Machine-learning estimates, not calculations

According to ML-estimated r²SCAN+rVV10, D03-ordered Fe3Al(110) on top of body-centered cubic Mo(100) has an ideal work of separation (W_sep) of 4.39 J/m^2.

At the ML-estimated r²SCAN+rVV10 level, Pnma TiB(001) on I41/a HfGeO4(001) (remark: this method failed a lab check: work of separation) shows an ideal work of separation (W_sep) of 2.24 J/m^2.

According to ML-estimated r²SCAN+rVV10, tetragonal InGaSb2(100) [zincblende (110)] on top of pyrochlore-type La2Zr2O7(110) has an ideal work of separation (W_sep) of 0.48 J/m^2.

According to ML-estimated r²SCAN+rVV10, cubic Ar(111) on top of rhombohedral BaSnF6(11-20) has an ideal work of separation (W_sep) of 0.15 J/m^2.